ML-r²SCAN predicts that the Cu(Mg) alloy at 400 K has a free energy of segregation to grain boundaries of -0.5 eV.

ML-r²SCAN gives the Al(I) alloy at 800 K a free energy of segregation to grain boundaries of -1.8 eV.

ML-r²SCAN gives the Ni(Au) alloy at 850 K a free energy of segregation to grain boundaries of -0.6 eV.

ML-r²SCAN predicts that the Ru(Ta) alloy at 750 K has a free energy of segregation to grain boundaries of -0.3 eV.

ML-r²SCAN predicts that the Cu(N) alloy at 800 K has a free energy of segregation to grain boundaries of -0.6 eV.

ML-r²SCAN predicts that the Cu(Mn) alloy at 700 K has a free energy of segregation to grain boundaries of -0.2 eV.

ML-r²SCAN gives the Ru(Pb) alloy at 600 K a free energy of segregation to grain boundaries of -1.0 eV.

ML-r²SCAN predicts that the Mo(O) alloy at 750 K has a free energy of segregation to grain boundaries of -2.7 eV.